{"compound": "amorphous La53Mg26Si21 oxide", "method": "an ML model of a learned potential", "density [g/cm³]": 4.99}
{"compound": "amorphous Ta55Al40Ti5 oxynitride with 20% N", "method": "an ML model of a learned potential", "density [g/cm³]": 5.92}
{"compound": "amorphous Si88Ti6Y6 oxide", "method": "an ML model of a learned potential", "density [g/cm³]": 2.33}
{"compound": "amorphous Si26As19S55", "method": "an ML model of a learned potential", "density [g/cm³]": 2.10}
{"compound": "amorphous Si0.9Ta0.1O1.7N0.23", "method": "an ML model of a learned potential", "density [g/cm³]": 2.87}
{"compound": "amorphous Al66Ta34 oxide", "method": "an ML model of a learned potential", "density [g/cm³]": 4.94}
{"compound": "amorphous Se54Sb25Ge13Ga8", "method": "an ML model of a learned potential", "density [g/cm³]": 5.02}
{"compound": "amorphous Si61La31Ti8 oxide", "method": "an ML model of a learned potential", "density [g/cm³]": 3.69}
{"compound": "amorphous TiO2-doped Ga2O3 (7.7 mol% TiO2)", "method": "an ML model of a learned potential", "density [g/cm³]": 4.28}
{"compound": "amorphous Si39Y31Ta30 oxide", "method": "an ML model of a learned potential", "density [g/cm³]": 4.91}
{"compound": "amorphous S48Si38Te10Sb4", "method": "an ML model of a learned potential", "density [g/cm³]": 2.25}
{"compound": "amorphous Si49Y34Ta17 oxide", "method": "an ML model of a learned potential", "density [g/cm³]": 4.29}
{"compound": "amorphous Ge42Se35Si14Ga9", "method": "an ML model of a learned potential", "density [g/cm³]": 4.45}
{"compound": "amorphous La2O3/TiO2-doped SiO2 (8.7 mol% La2O3 and 6.5 mol% TiO2)", "method": "an ML model of a learned potential", "density [g/cm³]": 2.87}
{"compound": "amorphous Te88Tl8Ge4", "method": "an ML model of a learned potential", "density [g/cm³]": 5.86}
{"compound": "amorphous Sc2O3-SiO2 (41.8 mol% Sc2O3, balance SiO2)", "method": "an ML model of a learned potential", "density [g/cm³]": 3.17}
{"compound": "amorphous Te49S35Ge10B6", "method": "an ML model of a learned potential", "density [g/cm³]": 4.30}
{"compound": "amorphous Si0.77Y0.23O0.94N0.63", "method": "an ML model of a learned potential", "density [g/cm³]": 3.32}
{"compound": "amorphous Al0.5Si0.5O1.07N0.46", "method": "an ML model of a learned potential", "density [g/cm³]": 2.77}
{"compound": "amorphous S47Ge44Ga9", "method": "an ML model of a learned potential", "density [g/cm³]": 3.70}
{"compound": "amorphous Ge13Te87", "method": "an ML model of a learned potential", "density [g/cm³]": 5.55}
{"compound": "amorphous Si0.74Sr0.21Al0.05O0.98N0.53", "method": "an ML model of a learned potential", "density [g/cm³]": 3.08}
{"compound": "amorphous S80Si17Ga3", "method": "an ML model of a learned potential", "density [g/cm³]": 1.84}
{"compound": "amorphous Sc2O3-SiO2-Y2O3-TiO2 (32 mol% SiO2, 11.2 mol% Y2O3 and 8 mol% TiO2, balance Sc2O3)", "method": "an ML model of a learned potential", "density [g/cm³]": 3.77}